Surrogate-model predictions

crystal, method, remark, result
MnBi (10-10) on an AlSb (110) substrate, ML-estimated r2SCAN+rVV10, this method failed a lab check: work of separation, ideal work of separation (W_sep) 1.3 J/m²
Pnma Sr2Si(001) on F-43m ZnS(100), ML-estimated r2SCAN+rVV10, -, ideal work of separation (W_sep) 1.6 J/m²
LaPd3 (111) on a Pt2B (0001) substrate, ML-estimated r2SCAN+rVV10, -, ideal work of separation (W_sep) 3.4 J/m²
P63/mcm Hf5Si3(10-10) on Cmcm BaPd(010), ML-estimated r2SCAN+rVV10, -, ideal work of separation (W_sep) 1.8 J/m²
Mo3Ga (110) on a Hf3Si2 (110) substrate, ML-estimated r2SCAN+rVV10, -, ideal work of separation (W_sep) 5.1 J/m²
PdTe2 (0001) on a Pt2Si (101) substrate, ML-estimated r2SCAN+rVV10, -, ideal work of separation (W_sep) 1.8 J/m²
TaP (101) on a cubic GeTe (100) substrate, ML-estimated r2SCAN+rVV10, this method failed a lab check: work of separation, ideal work of separation (W_sep) 1.7 J/m²
ScAl3 (111) on an In (101) substrate, ML-estimated r2SCAN+rVV10, -, ideal work of separation (W_sep) 1.6 J/m²
Au (111) on a polar orthorhombic hafnia-type ZrO2 (210) substrate, ML-estimated r2SCAN+rVV10, this method failed a lab check: a work of adhesion's change between two substrates, separation work 0.9 J/m²
ThN (111) on a Mo (110) substrate, ML-estimated r2SCAN+rVV10, -, ideal work of separation (W_sep) 3.7 J/m²
ZrRu (110) on an YIr2 (110) substrate, ML-estimated r2SCAN+rVV10, -, ideal work of separation (W_sep) 4.2 J/m²
Ti2AlC (0001) on a HfH2 (112) substrate, ML-estimated r2SCAN+rVV10, -, ideal work of separation (W_sep) 2.9 J/m²
Co (0001) on a TiB (210) substrate, ML-estimated r2SCAN+rVV10, "this method has passed no lab check, and failed one on pairs that react", separation work 4.6 J/m²
NdB6 (111) on a TbAs (100) substrate, ML-estimated r2SCAN+rVV10, -, ideal work of separation (W_sep) 1.1 J/m²
MnAs (10-10) on a Re (10-10) substrate, ML-estimated r2SCAN+rVV10, -, ideal work of separation (W_sep) 2.9 J/m²
NiB (010) on a Ni3Sn4 (001) substrate, ML-estimated r2SCAN+rVV10, -, ideal work of separation (W_sep) 2.7 J/m²
Pm-3m HoRh(110) on Pm-3m PrCd(111), ML-estimated r2SCAN+rVV10, -, ideal work of separation (W_sep) 2.3 J/m²
P42/mnm IrO2(110) on Fm-3m CoSi2(111), ML-estimated r2SCAN+rVV10, -, ideal work of separation (W_sep) 3.2 J/m²
ZrPtGe (101) on a Fe (110) substrate, ML-estimated r2SCAN+rVV10, -, ideal work of separation (W_sep) 3.7 J/m²
Pb (111) on a Cr (111) substrate, ML-estimated r2SCAN+rVV10, -, ideal work of separation (W_sep) 2.2 J/m²
AuBr (001) on a SnO (001) substrate, ML-estimated r2SCAN+rVV10, -, ideal work of separation (W_sep) 0.2 J/m²
Fe (110) on a Ni3S2 (10-11) substrate, ML-estimated r2SCAN+rVV10, -, ideal work of separation (W_sep) 3 J/m²
Pm-3m TiRe(110) on Pm-3n W(110), ML-estimated r2SCAN+rVV10, -, ideal work of separation (W_sep) 5.7 J/m²
Y5Ge3 (0001) on a Ta2Ni (110) substrate, ML-estimated r2SCAN+rVV10, -, ideal work of separation (W_sep) 3.6 J/m²